Estimated by a model fitted to DFT

Calculations on tetragonal CoPt (001) on cubic GaSb (110) with estimated r2SCAN+rVV10 (remark: this method failed a lab check: work of separation) yield a work of separation of 2.73 J/m².
Calculations on CrB-type NiB (010) on cubic In2O3 (110) with estimated r2SCAN+rVV10 (remark: this method failed a lab check: work of separation) yield a work of separation of 1.36 J/m².
With estimated r2SCAN+rVV10, we obtain for tetragonal CuAu (101) on orthorhombic RuB2 (001) a work of separation of 3.1 J/m².
With estimated r2SCAN+rVV10, we obtain for trigonal Ti2O (0001) on hexagonal MoSe2 (0001) (remark: this method failed a lab check: work of separation) a work of separation of 1.92 J/m².
With estimated r2SCAN+rVV10, we obtain for cubic YMg (100) on rhombohedral SrCN2 (01-12) (remark: this method failed a lab check: work of separation) a work of separation of 1.07 J/m².
With estimated r2SCAN+rVV10, we obtain for rhombohedral In6WO12 (11-20) on rhombohedral TlBiS2 (01-12) a work of separation of 0.94 J/m².
Calculations on cubic YIr2 (100) on cubic CuI (100) with estimated r2SCAN+rVV10 (remark: this method failed a lab check: work of separation) yield a work of separation of 1.39 J/m².
With estimated r2SCAN+rVV10, we obtain for Pt(111) on TiSi(210) (FeB structure) (remark: this method has passed no lab check, and failed one on pairs that react) a work of separation of 4.33 J/m².
With estimated r2SCAN+rVV10, we obtain for P4/mmm CuAu(110) on P-62m CaAgAs(10-10) (remark: this method failed a lab check: work of separation) a work of separation of 2.31 J/m².
With estimated r2SCAN+rVV10, we obtain for NaCl-type ThSe (100) on cubic ZrO2 (111) (remark: this method failed a lab check: work of separation) a work of separation of 1.18 J/m².
With estimated r2SCAN+rVV10, we obtain for cubic Laves phase YPt2 (100) on MAX-phase Ti2AlN (0001) a work of separation of 4.06 J/m².
With estimated r2SCAN+rVV10, we obtain for C15 YRh2 (110) on monoclinic HfSe3 (001) (remark: this method failed a lab check: work of separation) a work of separation of 2.06 J/m².
With estimated r2SCAN+rVV10, we obtain for ferroelectric orthorhombic HfO2 (100) on orthorhombic Ca3VN3 (100) a work of separation of 1.47 J/m².
Calculations on Aem2 Ta3S2(010) on F-43m AlP(100) with estimated r2SCAN+rVV10 (remark: this method failed a lab check: work of separation) yield a work of separation of 0.36 J/m².
With estimated r2SCAN+rVV10, we obtain for tetragonal VNi3 (101) on orthorhombic CrB (111) a work of separation of 5.01 J/m².
Calculations on cubic LaPb3 (111) on face-centered cubic Ni (111) with estimated r2SCAN+rVV10 yield a work of separation of 2.63 J/m².